formula & space group & case & functional & remark & result \\
\hline
Y5Se2Cl5O3 & Pmmn & - & ML-r2SCAN+U+rVV10 and HSE06 & - & clamped-ion dielectric permittivity ε(∞) 4.28 \\
ordered Hg0.5Zn0.5Se & Pnma & - & ML-r2SCAN+rVV10 & - & G 16.6 GPa \\
SbSr electrode on HfO2, with 2 O/nm² at the interface & - & - & ML-r²SCAN & a learned potential made the glass & rigid work of separation 2.51 J/m^2 \\
O7Ra2Ta2 & Cmc2_1 & neutral v(Ra) center, at the Ra-rich extreme & ML-r²SCAN & - & ΔEf 9.49 eV \\
Cd3GeHg12S17Sr3 & C2/c & - & ML-r2SCAN+rVV10 & without LO-TO splitting & maximum zone-center phonon frequency (no LO-TO splitting) 366 cm-1 \\
BaO4W & I4_1/a & neutral v(O) center, at the O-rich extreme & ML-r2SCAN+U & - & ΔEf 5.50 eV \\
Ba2Co2H12LiNa & F-43m & - & ML-r²SCAN & - & me* 0.93 m_e \\
Ba2Y2S5 & P21/m & (100) surface & ML-r²SCAN & - & surface energy per unit area 0.56 J/m^2 \\
KNaMoO4 & P31c & - & ML-r²SCAN & - & r2SCAN electronic dielectric constant 2.53 \\
Ag2HfScZn2 & R3m & - & ML-r²SCAN & - & ΔEf -0.17 eV atom⁻¹ \\
AlAs1−xPx (x = 0.0625)/Al0.1875Ga0.8125As0.5P0.375Sb0.125 grown on GaAs(001) & - & - & ML-HSE06 + SOC & this method failed a lab check & valence band lineup (AlAs0.9375P0.0625 measured from Al0.1875Ga0.8125As0.5P0.375Sb0.125) -0.56 eV \\
As6CoO24V3 & R3 & - & ML-r2SCAN+U & - & hole mass 14.9 m_e \\
O3PbTi & R-3 & N(O) center & an ML model of the study of a defect (r2SCAN+rVV10, against HSE06's band edges, with one trapped carrier's self-interaction removed) & further charges may be stable & E_form (mid-gap Fermi level, growth conditions favoring the defect) 2.28 eV \\
Nb2Pd3Se8 (110) surface & Pbam & - & ML-r2SCAN+rVV10 & - & IP 5.44 eV \\
Zr3Ag electrode on HfO2, with 4.5 O/nm² at the interface & - & - & ML-r²SCAN & a learned potential made the glass; this method failed a lab check & effective work function (EWF) 3.59 eV \\
melt-quenched amorphous Hf0.5Nb0.35La0.15O2.1 & - & - & ML-r2SCAN+rVV10 & a learned potential made the glass & density (d) 7.09 g/cm^3 \\
amorphous Hf73B20Ti7 oxide & - & - & ML-r2SCAN+rVV10 & a learned potential made the glass & formation energy relative to the pure elements -3.48 eV atom⁻¹ \\
melt-quenched amorphous Ge12P28Si6Te54 & - & - & ML-r2SCAN+rVV10 & a learned potential made the glass & formation energy relative to the pure elements 0.10 eV atom⁻¹ \\
SrMnF6 & Fm-3m & - & ML-r2SCAN+U & - & me* 4.5 m_e \\
h-BN monolayer supported on HfTe2 & - & - & ML-r2SCAN+rVV10 with HSE06 band edges & this method failed a lab check & barrier height ΦBn 3.75 eV \\
ClInO & R-3m & - & ML-r²SCAN & - & εs 7.2 \\
Mo on GaN(10-10) & - & - & ML-r²SCAN & - & interface energy E_int 2.08 J/m^2 \\
Bi16O40SiZr7 & Cm & - & ML-r²SCAN & without LO-TO splitting & maximum zone-center phonon frequency (no LO-TO splitting) 828 cm-1 \\
YAlO3(001) (orthorhombic perovskite type) covered by Li(110) & - & - & ML-r2SCAN+rVV10 with HSE06 band edges & - & barrier height ΦBn 2.40 eV \\
ScIr3 & Pm-3m & (221) surface & ML-r²SCAN & - & work function Φ 4.33 eV \\
Ce4Mg3 & I-43d & - & ML-r²SCAN & - & electron-phonon resistivity at 300 K 126 μΩ·cm \\
Mg2O7Sb2 & Fdd2 & Sb–Mg exchange defect, charge: 0 & ML-r²SCAN & - & defect formation energy E_form of a closely spaced antisite pair 1.83 eV \\
Ir3Ti on amorphous HfO2 with 2 O/nm² between them & - & - & ML-r²SCAN & a learned potential made the glass & rigid work of separation 3.04 J/m^2 \\
tetragonal Bi2MgO6(100) on cubic Bi4Ge3O12(110) & - & - & ML-r2SCAN+rVV10 & this method failed a lab check & work of separation W_sep 1.22 J/m^2 \\
Zr & P6_3/mmc & dilute Se dopant & ML-r²SCAN & - & solution energy E_sol (elemental solute reference) -1.16 eV \\
AgAlSSe & I2_12_12_1 & - & ML-r²SCAN & - & clamped-ion dielectric permittivity ε(∞) 5.68 \\
crystalline MoAlN2 electrode on ZrO2 & - & - & ML-r²SCAN & a learned potential made the glass & rigid work of separation 2.81 J/m^2 \\